# Surrogate-model predictions for real and hypothetical materials (not first-principles results)

Task: estimate the ML-HSE06 with spin–orbit coupling result for Hg0.1875Zn0.8125S0.4375Se0.5625/Ga0.6875Al0.3125P grown on GaAs(001) (remark: this method failed a lab check).
Answer: valence band lineup (Hg0.1875Zn0.8125S0.4375Se0.5625 measured from Al0.3125Ga0.6875P) -0.4 eV

Q: What does ML-HSE06 with spin–orbit coupling give for In0.625Ga0.375As0.9375P0.0625/Al0.6875Ga0.3125As0.6875Sb0.3125 grown on GaAs(001) (remark: this method failed a lab check)?
A: The valence band lineup (In0.625Ga0.375As0.9375P0.0625 measured from Al0.6875Ga0.3125As0.6875Sb0.3125) is 0.0 eV.